Machine-learned estimates follow: all values approximate what the named method would give, and none is a calculation or measurement. Some random noise has been added.

Entry for niobium replacing silicon complexed with fluorine replacing silicon in zinc-blende Si₀.₅Ge₀.₅ (an ordered alloy): ML-estimated HSE Eb for neutral defects (positive if bound) = 1.4 eV.
The predicted defect-pair binding energy for a complex of a single Br atom replacing S and one O atom adsorbed on the sheet at nearest-neighbour separation in 1L-WS$_2$ (remark: all defects neutral), using ML-estimated HSE, is 1.47 eV.
Going by ML-estimated HSE, the E$_b$ for neutral pair from neutral constituents (positive = bound) for a niobium interstitial neighboring a ruthenium interstitial in cubic boron monoarsenide (No. 216) should be 1.21 eV.
Evaluating the binding energy E$_{b}$ (neutral defects, positive = bound) for gold on a lattice site neighboring a silver interstitial defect in diamond cubic Si (Fd$\bar{3}$m) with ML-estimated HSE gives about 1.28 eV.
The E_b (> 0 is attractive) for neutral defects obtained with ML-estimated HSE for an interstitial Pt atom paired with an interstitial vanadium atom in monoclinic InGaZnO4 (P2/m, ordered alloy structure) is about 0.76 eV.
When diamond cubic silicon (No. 227) containing interstitial Pt attached to the S3V complex (remark: all defects neutral) is treated with ML-estimated HSE, the interstitial-to-cluster binding energy is 1.7 eV.
For the binding energy (positive if they attract) (between neutral defects) of a pair made of W at the Si position and Mg at the Ge position in zinc-blende Si₀.₅Ge₀.₅ (alloy with ordered site occupancy), ML-estimated HSE yields 1.8 eV.
Turning to a vacancy of La next to W on Al's site in rhombohedral LaAlO3 (R-3c), the ML-estimated HSE pair binding energy (isolated defects minus complex) for neutral defects amounts to 2.5 eV.
For the Bi(0001)-on-tungsten carbide-structured TaN(10$\bar{1}$0) interface carrying Cl at a coverage of 1.50 ML (remark: not checked against measurements), the relaxed work of separation (cost per unit area of detaching the film, with the impurity on the more favourable face) expected from ML-estimated r²SCAN is 0.1 J/m2.
The ML-estimated HSE result for the pairing energy (neutral defects, > 0 is attractive) of the Ga-H pair (Ga_Be–Hᵢ) in wurtzite beryllium oxide is 0.97 eV.
Going by ML-estimated HSE, the defect binding energy (pair and separate parts all uncharged, positive means bound) for a defect pair in 1L-MoS$_2$ with one Ag atom adsorbed on the sheet next to one Ni atom adsorbed on the sheet should be 1.22 eV.
What does ML-estimated HSE give for the binding energy (positive if they attract) (between neutral defects) of Mn on Si's site next to Ti on Si's site in diamond cubic Si (Fd-3m)? 1.5 eV.
Our ML-estimated r²SCAN estimate of the best-site segregation energy for the In-on-Si substitution placed at the HfZn$_2$-on-Si(110) interface (remark: an idealized interface) is -1.50 eV.
Question: For interstitial Ag next to interstitial Pd in tetragonal SrTiO3 (I4/mcm), what is the pair binding energy for neutral defects (positive = bound) in ML-estimated HSE? Answer: 0.47 eV.
The entry for Te occupying one Si site at the IrO$_2$/Si(001) interface (remark: an idealized interface) records the ML-estimated r²SCAN best-site segregation energy (interface minus semiconductor interior) as -2.4 eV.
For the pair binding energy (neutral pair from neutral constituents, energy released on pairing) of the Nb_Hf–Auᵢ complex in HfO₂ (Pca2₁, no. 29), ML-estimated HSE yields 3.6 eV.
